Estimated by a model fitted to DFT

- diamond-cubic C, vacancy-mediated vanadium diffusion on the C sublattice, singly positive: ML-estimated HSE06 migration barrier 7.92 eV
- ordered ferroelectric Hf$_{0.5}$Zr$_{0.5}$O$_{2}$, interstitial Cd (Cd$_\text{i}$) diffusion, net charge 0: ML-r2SCAN migration barrier 1.39 eV
- bixbyite Sc$_{2}$O$_{3}$, interstitial vanadium diffusion, triply positive: surrogate r2SCAN migration barrier 1.9 eV
- tetragonal ZrO$_{2}$, interstitial Ar (Ar$_\text{i}$) diffusion, net charge 0: ML-predicted r2SCAN migration barrier 1.39 eV
- Al2O3 (R-3c), Co migration by the interstitial mechanism, corundum, charge 0: surrogate r2SCAN migration barrier 1.75 eV
- wurtzite ZnO, interstitial Se (Se$_\text{i}$) diffusion, singly positive: ML-r2SCAN migration barrier 0.71 eV
- BeO (P63mc), Ga migration by the interstitial mechanism, wurtzite, charge +1: ML-predicted r2SCAN migration barrier 0.93 eV
- bulk 2H-WS$_{2}$, interstitial Ge (Ge$_\text{i}$) diffusion, net charge 0: ML-predicted r2SCAN migration barrier 0.87 eV
- polar orthorhombic HfO$_{2}$, interstitial Fe (Fe$_\text{i}$) diffusion, net charge 0: ML-estimated HSE06 migration barrier 1.45 eV
- zinc-blende BN, interstitial Be (Be$_\text{i}$) diffusion, doubly positive: ML-predicted r2SCAN migration barrier 1.81 eV
- 4H-SiC, interstitial P (P$_\text{i}$) diffusion, singly positive: surrogate HSE06 migration barrier 1.64 eV
- bixbyite Y$_{2}$O$_{3}$, migration of the Lu$_\text{Y}$–V$_\text{Y}$ pair, triply negative: ML-r2SCAN migration barrier 2.91 eV
- rhombohedral YOF, interstitial Si (Si$_\text{i}$) diffusion, doubly positive: ML-predicted HSE06 migration barrier 1.56 eV
- CaF2 (Fm-3m), Ge migration by the vacancy mechanism, fluorite-type, on Ca's site, paired with a vacancy of Ca, charge -2: surrogate r2SCAN migration barrier 1.75 eV
- rhombohedral LiTaO$_{3}$, interstitial Fe (Fe$_\text{i}$) diffusion, doubly positive: ML-r2SCAN migration barrier 1.64 eV
- Cu2O (Pn-3m), In migration by the interstitial mechanism, cuprite, charge +3: ML-estimated r2SCAN migration barrier 0.59 eV